Machine-learning estimates for possibly hypothetical materials (not first-principles results).

When Zr3Mo (space group Fm-3m) is calculated with ML-r2SCAN, the heat of formation is 0.12 eV/atom.